Sr10Mn2Te3Se9 [C2] | ML-r²SCAN+rVV10 shifted to the HSE06 gap | lowest photon energy with direct absorption coefficient α_dir ≥ 10 μm⁻¹ 3.50 eV
Zn2P2O7 [C2/m] | ML-r2SCAN | highest LO frequency of the IR-active modes 1263 cm-1
Cu4Cd2Mn2S3O16 [C2/c] | ML-HSE06, on the structure from r²SCAN, of the electrons alone, at long wavelengths | birefringence magnitude 0.068
Na2BO3H [Pnma] | ML-r²SCAN + spin-orbit coupling | conduction-band spin-splitting constant α 0.0000 eV Å
CuZnS2O8 [C2/m] | ML-HSE06 | high-frequency polarizability α∞ 12.8 Å³ per formula unit
Sr2SnO4 (strontium orthostannate) [Pbam], at 300 K | ML-r2SCAN | percentage contribution of tunneling to thermal conductivity 3.6
InBaH5 [P2_1] | ML-r²SCAN shifted to the HSE06 gap | photovoltaic efficiency limit of a 0.5 μm film from direct optical transitions 0.2 %
NpYSr2O6 [P2_1/c] | ML-r2SCAN | ΔE to next VB (same spin) 0.000 eV